formula & space group & theory & vibrational energy at 0 K [meV per atom] \\
\hline
Fe$_{4}$Y$_{2}$Gd$_{2}$LaSr$_{3}$O$_{15}$ & P3m1, #156 & ML-r²SCAN+U & 53 \\
H3PO4 & P21/c & ML-r²SCAN+rVV10 & 175 \\
PtGeTe & Pca2$_{1}$, #29 & ML-r2SCAN & 29 \\
Mo$_{2}$Fe$_{4}$Zn$_{2}$MgO$_{12}$ & P$\bar{1}$, #2 & ML-r²SCAN+U & 65 \\
MoNi$_{6}$Sr$_{4}$F$_{24}$ & R$\bar{3}$, #148 & ML-r²SCAN+U & 49 \\
NiP$_{2}$O$_{6}$ & C2, #5 & ML-r²SCAN+rVV10 & 98 \\
SiGe$_{3}$S$_{8}$ & P31m, #157 & ML-r²SCAN+rVV10 & 46 \\
SnZnTeO$_{6}$ & P4$_{2}$nm, #102 & ML-r2SCAN & 72 \\
VY$_{2}$PO$_{8}$ & Cm, #8 & ML-r2SCAN & 80 \\
HfMnSe$_{3}$ & P2$_{1}$/m, #11 & ML-r²SCAN+rVV10 & 26 \\
Ni$_{5}$Mg$_{4}$Ca$_{6}$O$_{15}$ & Pm, #6 & ML-r²SCAN+U & 62 \\
ZnSb$_{2}$F$_{12}$ & P$\bar{1}$, #2 & ML-r²SCAN+rVV10 & 57 \\
ErCu3Si2Au5 & Imm2 & ML-r2SCAN & 26 \\
TlGdSe2 & R-3m & ML-r²SCAN+rVV10 & 18 \\
Ca2MnHf3O8 & R3m & ML-r2SCAN & 59 \\
Ba2(BO3)Br & P321 & ML-r2SCAN & 66 \\
Bi$_{2}$In$_{6}$Au & P2/m, #10 & ML-r2SCAN & 15 \\
CaZrV$_{2}$O$_{8}$ & P$\bar{3}$, #147 & ML-r2SCAN & 71 \\
In$_{3}$AgAs$_{2}$Se$_{2}$ & P$\bar{4}$m2, #115 & ML-r²SCAN+rVV10 & 25 \\
C14 Laves phase Cr$_{2}$Hf & - & ML-r2SCAN & 34 \\
Fe$_{2}$Sr$_{2}$O$_{3}$S$_{2}$ & I4/mmm, #139 & ML-r2SCAN & 46 \\
V$_{2}$TiO$_{4}$ & Fddd, #70 & ML-r²SCAN+U & 69 \\
Mg$_{15}$SiP$_{2}$PdS$_{22}$ & Pm, #6 & ML-r2SCAN & 45 \\
Ag2CdSiSe3S & Pc & ML-r²SCAN+rVV10 & 30 \\